Neural-network predictions for materials that may not exist (not first-principles results)

Within ML-r2SCAN, the (10-12) surface of Ba3SnTa2O9 in P-3m1 is found to have an ionization potential of 4.3 eV.

RbBiTe2(0001) surface in R-3m was studied in ML-r2SCAN, where its ionization potential equals 2.5 eV.

Within ML-r²SCAN+rVV10, Tl2Pb2S3(10-11) surface in P-3m1 is found to have an ionization potential of 4.1 eV.

Ga2TeSe2(1 1 0) surface in I41md was studied in ML-r²SCAN+rVV10, where its ionization potential equals 5.6 eV.